ML-r2SCAN gives intermetallic V6Cr5Ir (Immm, orthorhombic) a Drude plasma energy ħΩ_p of 4.74 eV.